Surrogate-model predictions

wurtzite BeO (P63mc), Cu_Be substitutional defect in the first coordination shell of substitutional Ga on the Be site by estimated HSE06 -> association energy for Cu_Be(-1) + Ga_Be(+1) → Cu_Be–Ga_Be(0) 0.75 eV
2H-WSe2, substitutional Cl on the Se sublattice paired with Sc on the W site by ML-estimated HSE06 -> fixed-charge binding energy for Cl_Se(+1) + Sc_W(-2) → Cl_Se–Sc_W(-1) 1.54 eV
wurtzite AlN, 1NN complex of substitutional Mn on the Al site with O on the N sublattice by estimated HSE06 -> binding energy (positive if they attract) (Mn_Al(+1) + O_N(+1) → Mn_Al–O_N(+2)) -0.46 eV
m-ZrO2, nearest-neighbour configuration of Ge substituting for Zr and the N_i defect by estimated HSE06 -> binding energy (positive if they attract) (Ge_Zr(0) + N_i(+2) → Ge_Zr–N_i(+2)) 0.99 eV
InGaZnO4 (P2/m), F on O's site next to Ti on Zn's site, an ordered alloy by ML-HSE06 -> E_B (neutral) -0.77 eV
wurtzite ZnO, complex of a single Y atom replacing Zn and one As atom in place of a host Zn atom at nearest-neighbour separation by surrogate HSE06 -> stabilization energy of the pair in As_Zn(+1) + Y_Zn(+1) → As_Zn–Y_Zn(+2) -0.22 eV
carbon (Fd-3m), defect pair of a C self-interstitial and a vanadium interstitial defect by ML-DFT-HSE06 -> E_bind for neutral pair from neutral constituents (> 0 is attractive) 5.61 eV
monoclinic HfO2 (P21/c), substitutional C on the Hf site as a nearest neighbour of Fe at an interstitial site by ML-predicted HSE06 -> binding energy of the +2 complex 2.11 eV
hexagonal GeO2, S at a site normally held by O and one Li atom in place of a host Ge atom side by side by ML-estimated HSE06 -> binding energy when E_F lies at mid-gap 3.24 eV
β-Si3N4, nearest-neighbor pair of the Si vacancy and Li at a Si site by ML-predicted HSE06 -> energy gain upon Li_Si(-1) + v_Si(-2) → Li_Si–v_Si(-3) 0.49 eV
β-Ga2O3 (C2/m), Li_i defect immediately neighbouring a single H interstitial by ML-predicted HSE06 -> binding energy (positive if they attract) (H_i(+1) + Li_i(+1) + 2 e⁻ → H_i–Li_i(0)) 0.03 eV
quartz (SiO2) (P3221), single Re atom replacing Si with interstitial H as its nearest neighbour by estimated HSE06 -> energy lowering upon pairing, Re_Si(-1) + H_i(-1) → Re_Si–H_i(-2) 0.06 eV
rock-salt MgO, nearest-neighbor pair of an extra, interstitial N atom and substitutional F on the O sublattice by estimated HSE06 -> neutral-state association energy 4.44 eV
bulk 2H-MoS2, Ta occupying one Mo site next to Ti substituting for Mo by ML-predicted HSE06 -> pair binding energy at total charge -3 -1.01 eV
cubic BN, Sr substituting for B adjacent to a vacant B site by ML-HSE06 -> binding energy (positive if they attract) (Sr_B(-1) + v_B(-1) → Sr_B–v_B(-2)) 2.31 eV
wurtzite GaN (P63mc), Sc atom occupying a Ga site paired with Ti on the Ga site by ML-estimated HSE06 -> binding energy with pair and constituents neutral 0.13 eV
silicon, 1NN complex of Mn at an interstitial site with interstitial Mn by ML-predicted HSE06 -> charge-neutral pair binding energy 1.13 eV
zinc-blende ZnS (F-43m), nearest-neighbour pair of substitutional Sn on the Zn site and Ta on the Zn sublattice by estimated HSE06 -> binding energy (positive if they attract) (Sn_Zn(0) + Ta_Zn(-1) → Sn_Zn–Ta_Zn(-1)) 0.64 eV
cuprite Cu2O, interstitial Fe immediately neighbouring the Al_Cu substitutional defect by surrogate HSE06 -> binding energy of the pair in charge state +1 0.27 eV
rutile TiO2, O vacancy paired with an extra, interstitial Co atom by ML-estimated HSE06 -> pair binding energy (v_O(0) + Co_i(0) → v_O–Co_i(0)) 0.56 eV
hafnon (HfSiO4), nearest-neighbor pair of a Ti_Hf substitution and Sr at a Si site by ML-HSE06 -> association energy for Sr_Si(+3) + Ti_Hf(0) → Sr_Si–Ti_Hf(+3) 0.78 eV
cubic Y2O3 (Ia-3), complex of Cl at a site normally held by O and a single Sb atom replacing Y at nearest-neighbour separation by ML-estimated HSE06 -> pair binding energy (Cl_O(-1) + Sb_Y(-2) → Cl_O–Sb_Y(-3)) 1.49 eV
Ge-I, interstitial Cl beside Ga substituting for Ge by estimated HSE06 -> pair binding energy at total charge 0 0.68 eV
zinc-blende SiGe, interstitial H next to interstitial K, an ordered alloy by estimated HSE06 -> binding energy in the neutral charge state 1.61 eV
CuAu-I ordered InGaAs2 (P-4m2), nearest-neighbour configuration of Sr substituting for Ga and Fe at a site normally held by Ga, an ordered alloy by estimated HSE06 -> binding energy for all-neutral constituents 0.26 eV
4H-SiC (P63mc), S substituting for C next to a K interstitial by estimated HSE06 -> binding energy in the neutral charge state 0.4 eV
rhombohedral LaAlO3, W_Al substitutional defect as a nearest neighbour of Y at a site normally held by Al by estimated HSE06 -> binding energy for all-neutral constituents 0.11 eV
α-Al2O3, substitutional Ge on the Al site as a nearest neighbour of one Cl atom in an interstitial position by surrogate HSE06 -> binding energy (positive if they attract) (Ge_Al(+1) + Cl_i(-1) → Ge_Al–Cl_i(0)) 0.95 eV
zinc-blende GaAs (F-43m), Ge_Ga-Na_Ga complex by estimated HSE06 -> binding energy (positive if they attract) (Ge_Ga(+1) + Na_Ga(-2) → Ge_Ga–Na_Ga(-1)) 0.62 eV
HfZrO4 (Pc), Be_i defect adjacent to a single In atom replacing Hf, an ordered alloy by estimated HSE06 -> binding energy with the Fermi level at the host's own trapped hole's level 0.22 eV
zinc-blende GaP, complex of N in place of one P atom and Na replacing a Ga atom by ML-estimated HSE06 -> pair binding energy (N_P(0) + Na_Ga(0) → N_P–Na_Ga(0)) 0.93 eV
sinoite (Si2N2O), interstitial C next to interstitial Cl by ML-estimated HSE06 -> energy lowering upon pairing, C_i(-2) + Cl_i(-1) → C_i–Cl_i(-3) -0.12 eV